Please note that all values here are machine-learned estimates of the indicated method's results, not actual calculations or measurements. Some random noise has been added.

Modelling the N_i defect trapped by a single BiV defect in germanium with ML-estimated HSE06, one finds that the trap binding energy (last interstitial only, all species neutral, positive if trapped) is 3.0 eV.
ML-estimated HSE06 | one Al atom in an interstitial position attached to a vacancy whose nearest neighbours include two P in Si (Fd-3m) (remark: all defects neutral) | binding energy of the added interstitial | 5.51 eV
Entry for the Hf_i defect with a substitutional Co atom as its nearest neighbour in Si: ML-estimated HSE06 neutral-pair binding energy = 2.29 eV.
System: a single Mo interstitial held at the C2V cluster in silicon (remark: all defects neutral); functional: ML-estimated HSE06; stepwise interstitial binding energy: 3.7 eV.
The ML-estimated HSE06 number for the interstitial-to-cluster binding energy of one Ta atom in an interstitial position held at a vacancy with one As on neighbouring lattice sites in Ge (Fd-3m) (remark: all defects neutral) is about 3.14 eV.
